Formula, Space group, System, Method, Remark, Result
Sn3Pd2RhYLa2, "Amm2, #38", -, ML-DFT (r2SCAN), -, E_f -0.98 eV per atom
"interface of ZnMgS (Zn content 6.25%) with SiGe (Ge content 37.5%), coherently strained to (110)-oriented Ge", -, -, ML-HSE06+SOC, this method failed a lab check, conduction-band edge of Si0.625Ge0.375 above that of Zn0.0625Mg0.9375S -0.55 eV
Au(111)/Si-terminated Ti3SiC2(0001) (312 MAX type) interface, -, -, ML-r²SCAN+rVV10, this method failed a lab check, reversible work per unit area to separate the interface into two free surfaces 2.61 J/m2
Er2Au2Al, P4/mbm, (201) surface, ML-DFT (r2SCAN), -, r²SCAN ΔE_ads(Cl) -2.71 eV